Machine-learning estimates for known or invented materials:

formula & symmetry & case & method & remark & result \\
\hline
Y6ScRh5 & No. 71 & - & ML-r²SCAN & - & plasma frequency 3.41 eV \\
Cd2ZnTe2Se & No. 36 & gallium substituting for zinc (Ga_Zn) & ML-DD-RSH-CAM & further charges may be stable & transition level above valence band (0/-1) 2.19 eV \\
Mo3Al2Si6 (1 1 0) surface & No. 139 & - & ML-r²SCAN & - & work function 4.16 eV \\
Hf3C2N (0001) surface & No. 164 & - & ML-r²SCAN & - & work function 4.69 eV \\
AlTlF6 & No. 71 & - & ML-HSE06 & - & electronic permittivity 2.23 \\
B4RhCF12 & P-1 & - & ML-r²SCAN & - & shear modulus 6.2 GPa \\
R-3 Y6WO12(10-11) on P63/mmc WS2(0001) & - & - & ML-r2SCAN+rVV10 & this method failed a lab check & work of separation 0.39 J/m² \\
mercuric chromate (HgCrO4) & No. 12 & T = 300 K & ML-r2SCAN+U & - & isotopically pure lattice thermal conductivity 1.11 W/(m K) \\
ZnO(11−20) (wurtzite structure) covered by Pd(001) & - & - & ML-r2SCAN+rVV10 & this method failed a lab check & work of separation 1.64 J/m² \\
amorphous Ag13S87 & - & - & ML-r2SCAN+rVV10 & a learned potential made the glass & density 3.00 g/cm³ \\
Fe3Pt4 & No. 146 & - & ML-r²SCAN & - & bulk modulus 215 GPa \\
tetragonal TiAl(110)/cubic CaS(100) interface & - & - & ML-r2SCAN+rVV10 with HSE06 band edges & this method failed a lab check & electron barrier 0.64 eV \\
CuHf on an a-ZrO2 substrate, with 2 O/nm² at the interface & - & - & ML-r²SCAN & a learned potential made the glass & unrelaxed work of separation 4.11 J/m² \\
bilayer SiP & - & - & ML-r2SCAN+rVV10 & this method failed a lab check & work of separation 0.255 J/m² \\
amorphous Au41Si25Y20Zn14 oxide & - & - & ML-r2SCAN+rVV10 & a learned potential made the glass & formation energy -2.31 eV/atom \\
NiSb2 deposited on Ga2AsSb(001) & - & - & ML-r2SCAN with HSE06 band edges & this method failed a lab check & electron barrier 0.27 eV \\